Output of a DFT surrogate (not first-principles results).

Calculations on YAsO₄ in I4₁/amd with ML-r²SCAN yield a m_e* of 0.51 mₑ.

With ML-r2SCAN+rVV10, we obtain for Sc2ZnSb4 in P-4m2 a predicted energy gap of 0.00 eV.

Calculations on a (106) slab of Ti₂AgAl in P4/mmm with ML-r²SCAN yield a work function φ of 4.15 eV.

Calculations on a (102) slab of Hf₆Sn₂B in Pmmm with ML-r²SCAN yield a work function φ of 3.93 eV.

With ML-r²SCAN, we obtain for SrAgScSe₂S in Cmcm a hole effective mass of 0.67 mₑ.

With ML-HSE06 + spin-orbit coupling, we obtain for the interface of AlGaAs (43.75% Al) with AlP, strained to Ge (110) (remark: this method failed a lab check) an electron barrier from Al₀.₄₃₇₅Ga₀.₅₆₂₅As into AlP of -0.56 eV.

Calculations on In0.75Al0.25As/In0.75Al0.25P on GaSb(001) with ML-HSE06 + spin-orbit coupling (remark: this method failed a lab check) yield a hole barrier from In₀.₇₅Al₀.₂₅As into In₀.₇₅Al₀.₂₅P of 0.20 eV.

With ML-r²SCAN, we obtain for FeNi₅P in P4/mmm a predicted energy gap of 0.00 eV.

With ML-HSE06, we obtain for Cs₃MnCr₂Co₃Cl₁₈ in P6₃/mmc a predicted energy gap of 2.79 eV.

Calculations on amorphous potassium-gallium-tellurium-sulfur (51 at.% K, 15 at.% Ga, 9 at.% Te and 25 at.% S) with ML-r2SCAN+rVV10 (remark: a learned potential made the glass) yield a formation energy per atom of -0.97 eV per atom.

With ML-HSE06, we obtain for CsHoZnSe₃ in Cmcm (remark: 4f levels left out) a predicted energy gap of 3.09 eV.

Calculations on Fr₂GdAgCl₆ in Fm3̄m with ML-r2SCAN+rVV10 yield a predicted energy gap of 3.32 eV.

Calculations on Nd₂Ni₂Al in Immm with ML-r²SCAN yield a compression modulus of 83 GPa.

Calculations on a (101̄0) slab of GaPtAl in P6̄2m with ML-r²SCAN yield a work function φ of 4.36 eV.

Calculations on amorphous Ge6Si54Ti40 with ML-r2SCAN with HSE06's shift (remark: a learned potential made the glass; this method failed a lab check) yield a predicted optical band gap E_g from the Tauc plot of 2.57 eV.

Calculations on a-SiO₂/(Ce,Ga)O_x/a-HfO₂ (Ce:Ga = 50:50 in the interlayer) with ML-r²SCAN (remark: a learned potential made the glass; this method failed a lab check; the HfO2 is largely crystalline) yield a ΔV_T of -0.279 V.